Machine-learning estimates, not calculations

formula & functional & remark & work of separation [J/m²] \\
\hline
Fm-3m AcH2(111) on Fm-3m Ag(100) & estimated r2SCAN+rVV10 & - & 1.6 \\
Imm2 Cu2GeTe3(010) on I4/mmm TaNi2(112) & estimated r2SCAN+rVV10 & - & 2.45 \\
PdAs₂ (110) (Pa3̄)/Ag (110) (Fm3̄m) & estimated r2SCAN+rVV10 & - & 1.74 \\
Bi (011̄5) (R3̄m)/YCuS₂ (001) (Pnma) & estimated r2SCAN+rVV10 & this method failed a lab check: work of separation & 0.37 \\
ZrIr₃ (100) (Pm3̄m)/TeO₂ (100) (P4₁2₁2) & estimated r2SCAN+rVV10 & this method failed a lab check: work of separation & 3.13 \\
PrCd (110) (Pm3̄m)/GaAs (100) (F4̄3m) & estimated r2SCAN+rVV10 & this method failed a lab check: work of separation & 1.96 \\
YGe₃ (010) (Cmcm)/Ti₃AlN (110) (Pm3̄m) & estimated r2SCAN+rVV10 & - & 4.08 \\
C40-type VSi₂ (0001)–CuZn (110) interface & estimated r2SCAN+rVV10 & this method has passed no lab check, and failed one on pairs that react & 2.83 \\
HfZrO₄ (001) (P2₁) [ferroelectric hafnia (100)]/GeTe (110) (Fm3̄m) & estimated r2SCAN+rVV10 & - & 0.45 \\
PtIn₂ (110) (Fm3̄m)/WSi₂ (001) (I4/mmm) & estimated r2SCAN+rVV10 & - & 2.34 \\
Re (0001) (P6₃/mmc)/NbSe₃ (101̄) (P2₁/m) & estimated r2SCAN+rVV10 & - & 1.56 \\
Pd(111) on V-ended VB2(0001) (aluminium diboride structure) & estimated r2SCAN+rVV10 & this method has passed no lab check, and failed one on pairs that react & 5.27 \\
MgPd (111) (Pm3̄m)/Cu₃Al (100) (Pmmn) & estimated r2SCAN+rVV10 & - & 2.81 \\
NiSb (101̄0) (P6₃/mmc)/ZnO (112̄0) (P6₃mc) & estimated r2SCAN+rVV10 & this method failed a lab check: work of separation & 0.67 \\
F-43m InP(100) on I-42d MgGeAs2(001) & estimated r2SCAN+rVV10 & - & 2.06 \\
I4/m Nb5Se4(100) on Pnnm Pd2B(110) & estimated r2SCAN+rVV10 & - & 0.88 \\
Pd₃P₂S₈ (0001) (P3̄m1)/InN (0001)B (P6₃mc) & estimated r2SCAN+rVV10 & - & 0.69 \\
Pnma GeS(100) on Pbca ZnAs(001) & estimated r2SCAN+rVV10 & - & 0.4 \\
TiC (100) (Fm3̄m)/CsHgF₃ (100) (Pm3̄m) & estimated r2SCAN+rVV10 & this method failed a lab check: work of separation & 1.27 \\
TiB (001) (Pnma)/GaSb (100) (F4̄3m) & estimated r2SCAN+rVV10 & this method failed a lab check: work of separation & 2.8 \\
rock salt-type HfN (110)–K (110) interface & estimated r2SCAN+rVV10 & this method has passed no lab check, and failed one on pairs that react & 1.26 \\
Ir (111) (Fm3̄m)/ScB₁₂ (100) (Fm3̄m) & estimated r2SCAN+rVV10 & - & 4.75 \\
HfTe₂ (0001) (P3̄m1)/LaMg₂ (111) (Fd3̄m) & estimated r2SCAN+rVV10 & - & 1.19 \\
RuAl (100) (Pm3̄m)/Zr₃O (0001) (R3̄c) & estimated r2SCAN+rVV10 & - & 6.12 \\